KTaO3/SrSnO3 heterojunction on K0.5Ag0.5NbO3(001); an ML model of a dielectric-dependent hybrid with spin–orbit coupling (remark: this method failed a lab check); VBO (KTaO3 relative to SrSnO3): 0.5 eV
(0 0 1) monoclinic Ca2 O9 Sc5 surface (C2/m); ML-r²SCAN; surface energy σ: 1.2 J/m²